Surrogate-model predictions

Compound & Theory & Remark & Result \\
\hline
tetragonal TaO₂ (110) on monoclinic MgV₂O₆ (10-1) & surrogate r²SCAN+rVV10 & this method failed a lab check: work of separation & work of separation (WoS) 1.5 J m-2 \\
Ir (001)–GeO₂ (100) (rutile structure) interface & surrogate r²SCAN+rVV10 & this method failed a lab check: a work of adhesion's change between two substrates & interfacial cleavage energy 1.4 J m-2 \\
cubic LaZn (100) on cubic BP (110) & surrogate r²SCAN+rVV10 & this method failed a lab check: work of separation & work of separation (WoS) 2.39 J m-2 \\
tetragonal CuAl₂ (211) on rhombohedral Sr₂NI (10-14) & surrogate r²SCAN+rVV10 & this method failed a lab check: work of separation & work of separation (WoS) 1.21 J m-2 \\
L12 VRh₃ (100) on tetragonal Ga₂AsP (100) [zincblende (110)] & surrogate r²SCAN+rVV10 & this method failed a lab check: work of separation & work of separation (WoS) 3.22 J m-2 \\
face-centered cubic Ag (110) on tetragonal InGaAs₂ (112) [zincblende (110)] & surrogate r²SCAN+rVV10 & this method failed a lab check: work of separation & work of separation (WoS) 1.2 J m-2 \\
orthorhombic LaOS (201) on cubic InAs (100) & surrogate r²SCAN+rVV10 & - & work of separation (WoS) 0.94 J m-2 \\
orthorhombic Cu₂SnTe₃ (010) on rhombohedral CsGeI₃ (11-20) & surrogate r²SCAN+rVV10 & this method failed a lab check: work of separation & work of separation (WoS) 0.28 J m-2 \\